Formula	Space group	Theory	ΔHf [eV atom⁻¹]
Y2ZrO5	R3m	ML-DFT (r2SCAN)	-3.8
Ba2Au4Zn3In	P-4m2	ML-DFT (r2SCAN)	-0.5
V3GeMn4	Pmmm	ML-DFT (r2SCAN)	-0.3
Zr3InS	C2/m	ML-DFT (r2SCAN)	-0.9
CaNi2O3(OH)2·7H2O	P-1	ML-r²SCAN+U+rVV10	-1.3
Sr3SbO	Fmmm	ML-DFT (r2SCAN)	-1.7
YTiPO6	P-1	ML-DFT (r2SCAN)	-3.2
Mg4AsGa	R-3m	ML-DFT (r2SCAN)	-0.4